Estimates for ideal, clean interfaces

## cubic ScNiSb(110)/orthorhombic SrTa2O6(001)
ML-predicted r²SCAN+rVV10 results
work of separation: 1.3 J/m²

## hexagonal Pd2Si(0001)/cubic Rb2PbCl6(111)
ML-predicted r²SCAN+rVV10 results
remark: this method failed a lab check: work of separation
work of separation: 1.3 J/m²

## Fm-3m Pt(111) on Fd-3m LiGa(111)
ML-predicted r²SCAN+rVV10 results
work of separation: 2.8 J/m²

## Pb(001) on Si-ended CoSi(111) (FeSi structure)
ML-predicted r²SCAN+rVV10 results
remark: this method has passed no lab check, and failed one on pairs that react
work of separation: 1.9 J/m²

## P63/mcm Sc5Si3(0001) on P-3m1 BaMg2Sb2(0001)
ML-predicted r²SCAN+rVV10 results
remark: this method failed a lab check: work of separation
work of separation: 2.2 J/m²

## cubic LiTl(110)/orthorhombic SrZrO3(010)
ML-predicted r²SCAN+rVV10 results
remark: this method failed a lab check: work of separation
work of separation: 1 J/m²

## P6322 Ni3N(0001) on Im-3m Mo(100)
ML-predicted r²SCAN+rVV10 results
work of separation: 4.8 J/m²

## R3m InSe(0001) on Pnma SnSe(100)
ML-predicted r²SCAN+rVV10 results
work of separation: 0.3 J/m²

## tetragonal TaO2(101)/trigonal Si3N4(10-10)
ML-predicted r²SCAN+rVV10 results
remark: this method failed a lab check: work of separation
work of separation: 2.1 J/m²

## tetragonal NbIr(100)/cubic SrPd2(111)
ML-predicted r²SCAN+rVV10 results
work of separation: 2.6 J/m²

## I4/mcm W2B(001) on Pm-3m YZn(100)
ML-predicted r²SCAN+rVV10 results
work of separation: 4.1 J/m²

## tetragonal TiSb2(112)/hexagonal Ti3SiC2(0001)
ML-predicted r²SCAN+rVV10 results
work of separation: 3.6 J/m²

## tetragonal IrO2(101)/monoclinic ZnSiO3(100)
ML-predicted r²SCAN+rVV10 results
remark: this method failed a lab check: work of separation
work of separation: 1.4 J/m²

## cubic V3Sn(111)/cubic Pd(111)
ML-predicted r²SCAN+rVV10 results
work of separation: 4.6 J/m²

## Pm-3m YZn(110) on Pa-3 MgTe2(110)
ML-predicted r²SCAN+rVV10 results
remark: this method failed a lab check: work of separation
work of separation: 2.1 J/m²

## KBr(001) with an Au(001) overlayer
ML-predicted r²SCAN+rVV10 results
remark: this method failed a lab check: a work of adhesion's change between two substrates
work of separation: 0.5 J/m²